compound; theory; electron barrier [eV]
Ag(111) on TeO2(101) (paratellurite structure); ML-r2SCAN+rVV10 with HSE06 band edges; 1.4
YPO₄ (100) (zircon type)–Ba (110) interface; ML-r2SCAN+rVV10 with HSE06 band edges; 2.1
C (001) (diamond structure)–Pd (111) interface; ML-r2SCAN+rVV10 with HSE06 band edges; 4.4
LaPO₄ (010) (monazite type)–Pt (001) interface; ML-r2SCAN+rVV10 with HSE06 band edges; 4.5
V(110) on CaZrO3(001) (orthorhombic perovskite structure); ML-r2SCAN+rVV10 with HSE06 band edges; 0.9
Nb(110) on SnO(001) (litharge structure); ML-r2SCAN+rVV10 with HSE06 band edges; -0.2
GeO₂ (110) (rutile structure)–Tl (0001) interface; ML-r2SCAN+rVV10 with HSE06 band edges; 0.3
Sc₂Si₂O₇ (110) (thortveitite type)–Sc (0001) interface; ML-r2SCAN+rVV10 with HSE06 band edges; 1.2
ZrO₂ (111) (baddeleyite structure)–Cu (001) interface; ML-r2SCAN+rVV10 with HSE06 band edges; 1.3
Ta₂O₅ (110) (B-type pentoxide type)–CuPd (110) interface; ML-r2SCAN+rVV10 with HSE06 band edges; 2.2
YAlO₃ (100) (orthorhombic perovskite type)–Cd (0001) interface; ML-r2SCAN+rVV10 with HSE06 band edges; 3.0
Y₂Si₂O₇ (110) (thortveitite type)–Ag (001) interface; ML-r2SCAN+rVV10 with HSE06 band edges; 2.5
SrF₂ (111) (fluorite type)–CoAl (110) interface; ML-r2SCAN+rVV10 with HSE06 band edges; 3.2
Hf-ended SrHfO₃ (010) (orthorhombic perovskite type)–Al₃Sc (111) interface; ML-r2SCAN+rVV10 with HSE06 band edges; 1.9
KCl (001) (rock salt type)–Ga (010) interface; ML-r2SCAN+rVV10 with HSE06 band edges; 3.6
Ru(0001) on C(001) (diamond structure); ML-r2SCAN+rVV10 with HSE06 band edges; 4.5
Al(001) on NaCl(110) (rock salt structure); ML-r2SCAN+rVV10 with HSE06 band edges; 2.7
BaWO₄ (101) (scheelite type)–Ag (001) interface; ML-r2SCAN+rVV10 with HSE06 band edges; 2.7
PbWO₄ (101) (scheelite type)–Cu (111) interface; ML-r2SCAN+rVV10 with HSE06 band edges; 2.0
LiCl (110) (rock salt type)–Pd (111) interface; ML-r2SCAN+rVV10 with HSE06 band edges; 4.3
BaO-ended BaSnO₃ (001) (cubic perovskite type)–RuAl (110) interface; ML-r2SCAN+rVV10 with HSE06 band edges; -0.4
ZrO2-ended BaZrO₃ (001) (cubic perovskite type)–V (110) interface; ML-r2SCAN+rVV10 with HSE06 band edges; 0.7
ThO₂ (111) (fluorite type)–Re (0001) interface; ML-r2SCAN+rVV10 with HSE06 band edges; 2.3
Pd(111) on KCl(001) (rock salt structure); ML-r2SCAN+rVV10 with HSE06 band edges; 3.1
Sr-ended SrZrO₃ (101) (orthorhombic perovskite type)–Pb (111) interface; ML-r2SCAN+rVV10 with HSE06 band edges; 2.2
Bi(0001) on ZrO2(001) (tetragonal zirconia structure); ML-r2SCAN+rVV10 with HSE06 band edges; 1.3
YF₃ (010) (β-YF3 type)–RuAl (110) interface; ML-r2SCAN+rVV10 with HSE06 band edges; 3.7
Si-ended La₂SiO₅ (010) (X1 oxyorthosilicate type)–Sn (100) interface; ML-r2SCAN+rVV10 with HSE06 band edges; 2.2
Cu₂O (111) (cuprite type)–Ru (0001) interface; ML-r2SCAN+rVV10 with HSE06 band edges; 1.0
SrO (001) (rock salt type)–Al (111) interface; ML-r2SCAN+rVV10 with HSE06 band edges; 1.2
Mg(0001) on LaPO4(001) (monazite structure); ML-r2SCAN+rVV10 with HSE06 band edges; 2.1
Li(110) on Ta2O5(100) (B-type pentoxide structure); ML-r2SCAN+rVV10 with HSE06 band edges; 0.4